# Surrogate-model predictions for possibly hypothetical materials (not calculations)

Crystal & Space group & System & Method & Remark & Result \\
\hline
amorphous Cu78Ca12Al10 oxide & - & - & ML-DFT (r2SCAN) & a learned potential made the glass & ε_s 13 \\
Bi2Pd2Rb3Tl & No. 6 & - & ML-r²SCAN+rVV10 & - & E_f -0.3 eV per atom \\
KSb0.25Ta0.75O3–SrTi0.25Hf0.75O3 heterointerface grown on KNbO3(001) & - & - & an ML model of a dielectric-dependent hybrid with spin–orbit coupling & this method failed a lab check & CBO (SrHf0.75Ti0.25O3 − KTa0.75Sb0.25O3) 1.0 eV \\
Bi2Se3 & No. 12 & P(Se) defect & ML-r²SCAN+rVV10 with HSE06 band edges & further charges may be stable & (+1/0) level relative to the valence band maximum 0.3 eV \\
crystalline W3MoC4/a-HfO2 stack & - & - & ML-DFT (r2SCAN) & a learned potential made the glass; this method failed a lab check & effective work function of the metal on the dielectric 4.2 eV \\
Zn5O4 & P-4m2 & (112) surface & ML-DFT (r2SCAN) & - & adsorption energy E_ads of O at the r2SCAN level 1.3 eV \\
CuNb2 & No. 227 & paired Nb-on-Cu and Cu-on-Nb antisites, charge: 0 & ML-DFT (r2SCAN) & - & defect formation energy E_form of a closely spaced antisite pair 1.0 eV \\
Ge0.90625Si0.09375–Ge0.5Si0.5 heterointerface grown on GaAs(001) & - & - & ML-HSE06 with spin–orbit coupling & this method failed a lab check & VBO (Si0.09375Ge0.90625 − Si0.5Ge0.5) 0.3 eV \\
Ti2Hg4Bi2Pt3Rh5 & R-3m & (02-21) surface & ML-DFT (r2SCAN) & - & WF 4.4 eV \\
amorphous Sr54As23Al23 oxide & - & - & ML-DFT (r2SCAN) & a learned potential made the glass & estimated electronic band gap taking tail states into account 3.6 eV \\
C4H8N2O (111) & No. 14 & - & ML-DFT (r2SCAN) & - & VBM depth below vacuum 5.6 eV \\
GeBrCl & P3m1 & - & ML-hybrid DFT (HSE06) & - & ε_inf 4.7 \\
CuLa3S7Sn (100) & No. 30 & - & ML-r²SCAN+rVV10 & - & E_surf 0.8 J/m² \\
β-Ga1.25Al0.75O3–β-Al1.5In0.25Ga0.25O3 heterointerface grown on β-Al1.25Ga0.75O3(010) & - & - & an ML model of a dielectric-dependent hybrid with spin–orbit coupling & this method failed a lab check & VBO (β-Al0.75Ga1.25O3 − β-Al1.5In0.25Ga0.25O3) 0.2 eV \\
IrPd2Se6 & No. 12 & - & ML-r²SCAN+rVV10 & - & E_f -0.3 eV per atom \\
Ca6H26Mg7 (40-1) & No. 12 & from the bulk band edges & ML-DFT (r2SCAN) & - & VBM depth below vacuum 5.4 eV \\
Rh5Y6 & No. 12 & - & ML-r²SCAN+rVV10 & - & estimated band gap 0.0 eV \\
Ti2AsSe2 in bilayer form & - & - & ML-r²SCAN+rVV10 & this method failed a lab check & reversible work of separation per unit interface area 0.37 J/m² \\
F3NaSr & No. 221 & - & ML-hybrid DFT (HSE06) & - & estimated band gap 7.6 eV \\
C2H5N4O3PZn & C2/c & - & ML-r²SCAN+rVV10 & - & electron effective mass 6 m0 \\
HgMg2Te3 & No. 9 & - & ML-hybrid DFT (HSE06) & - & ε_inf 6.4 \\
Ga2IrMn2Ta3 & No. 115 & - & ML-DFT (r2SCAN) & - & E_f -0.3 eV per atom \\
1L WS2 in contact with Ru(0001) & - & - & ML-r²SCAN+rVV10 with HSE06 band edges & this method failed a lab check & Φ_Bn 0.8 eV \\
CuPa2O6 & C2/m & - & ML-r²SCAN and HSE06 & - & total (electronic + ionic) dielectric constant 22 \\
O16P4V5Zn & No. 12 & - & ML-r²SCAN+U, with HSE06's ε∞ & - & total (electronic + ionic) dielectric constant 7 \\
MgPt5ScSi2 (001) & No. 38 & - & ML-DFT (r2SCAN) & - & E_surf 1.5 J/m² \\
CaFe2O4-type SrY2O4(001)/orthorhombic Ag3Sn(021) junction & - & - & ML-r²SCAN+rVV10 & this method failed a lab check & work of separation (WoS) 0.9 J/m² \\
In2SSe2 (10-12) & No. 164 & - & ML-r²SCAN+rVV10 & - & VBM depth below vacuum 6.0 eV \\
CCo2SnY & No. 63 & - & ML-r²SCAN, quasi-harmonic to first order & - & r2SCAN-calculated average linear thermal expansivity at T = 300 K 10 ppm/K \\
NaAuO2 & C2/m & - & ML-r²SCAN+rVV10 & - & direction-averaged phonon thermal conductivity of the isotopically pure crystal at 300 K from the Boltzmann transport equation with r2SCAN 15 W/m-K \\
Hg8Zr7 & No. 2 & - & ML-r²SCAN+rVV10 & - & shear modulus 39 GPa \\
1L SnO in contact with PtTe & - & - & ML-r²SCAN+rVV10 with HSE06 band edges & this method failed a lab check & Φ_Bn 2.4 eV \\